Surrogate-model predictions

Cmc2_1 Cs2S3 (010) on a Fm-3m NaCl (100) substrate | ML-estimated r2SCAN+rVV10 | separation work 0.22 J/m²
Pm-3m ZrIr3 (111) on a R-3 La4Ti3O12 (0001) substrate | ML-estimated r2SCAN+rVV10 (remark: this method failed a lab check: work of separation) | separation work 1.74 J/m²
Pm-3m Sr3BiN (110) on a Pbca HfO2 (010) substrate | ML-estimated r2SCAN+rVV10 | separation work 1.1 J/m²
Fm-3m Pt (111) on an I4/mcm TlSe (100) substrate | ML-estimated r2SCAN+rVV10 (remark: this method failed a lab check: work of separation) | separation work 1.45 J/m²
P6_3/mmc Be (10-10) on a P6_3/mmc TaS2 (0001) substrate | ML-estimated r2SCAN+rVV10 | separation work 1.3 J/m²
R-3m Sr2NI (11-20) on a R-3m Bi2Te3 (0001) substrate | ML-estimated r2SCAN+rVV10 | separation work 0.37 J/m²
Im-3m Nb(100) on Pm-3m RbCaF3(110) | ML-estimated r2SCAN+rVV10 (remark: this method failed a lab check: work of separation) | separation work 0.87 J/m²
P-3m1 SrZn2P2(0001) on Pnma TaVO5(010) | ML-estimated r2SCAN+rVV10 | separation work 0.61 J/m²
Fm-3m Cu(111) on Fddd TiGe2(001) | ML-estimated r2SCAN+rVV10 | separation work 2.92 J/m²
Pm-3m YZn (111) on a Pnma Sn2S3 (001) substrate | ML-estimated r2SCAN+rVV10 (remark: this method failed a lab check: work of separation) | separation work 3.63 J/m²
Cmcm TlI (001) on a Fm-3m CsF (100) substrate | ML-estimated r2SCAN+rVV10 | separation work 0.29 J/m²
P63/mmc V2GaC(0001) on I-42m NiSi3P4(102) | ML-estimated r2SCAN+rVV10 (remark: this method failed a lab check: work of separation) | separation work 3.64 J/m²
Pm-3m CuAu3 (100) on an I4/m Nb5Te4 (110) substrate | ML-estimated r2SCAN+rVV10 | separation work 1.49 J/m²
Fm-3m NiSi2 (110) on a R-3c Fe2O3 (01-12) substrate | ML-estimated r2SCAN+rVV10 (remark: this method failed a lab check: work of separation) | separation work 1.34 J/m²
I4/mmm In (001) on an I-42d AgAlTe2 (101) substrate | ML-estimated r2SCAN+rVV10 (remark: this method failed a lab check: work of separation) | separation work 0.65 J/m²
CrB-type YSi (111)/Sn (100) interface | ML-estimated r2SCAN+rVV10 (remark: this method has passed no lab check, and failed one on pairs that react) | ideal work of separation (W_sep) 1.46 J/m²
Pm-3n Nb3Te (111) on a P6/mmm NbAu2 (10-10) substrate | ML-estimated r2SCAN+rVV10 | separation work 4.6 J/m²
R32 Ni3S2 (10-11) on a P6_3/mmc Ti2AlC (0001) substrate | ML-estimated r2SCAN+rVV10 | separation work 3.86 J/m²
I4/mmm Pa (110) on a Cmcm KCuO2 (110) substrate | ML-estimated r2SCAN+rVV10 (remark: this method failed a lab check: work of separation) | separation work 7.29 J/m²
Pm-3m LuMg (110) on a Fm-3m TbAs (100) substrate | ML-estimated r2SCAN+rVV10 | separation work 1.94 J/m²
Fm-3m Cu (100) on an I-42d CuBS2 (110) substrate | ML-estimated r2SCAN+rVV10 (remark: this method failed a lab check: work of separation) | separation work 1.18 J/m²
I4_1/amd YSi2 (001) on a Fddd Sc2Se3 (001) substrate | ML-estimated r2SCAN+rVV10 (remark: this method failed a lab check: work of separation) | separation work 0.77 J/m²
R-3m Ti8C5(0001) on Pna21 ZnGeN2(100) | ML-estimated r2SCAN+rVV10 (remark: this method failed a lab check: work of separation) | separation work 4.28 J/m²
N-terminated ε-Fe2N-type Ta2N (11−21)/Pd (111) interface | ML-estimated r2SCAN+rVV10 (remark: this method has passed no lab check, and failed one on pairs that react) | ideal work of separation (W_sep) 3.01 J/m²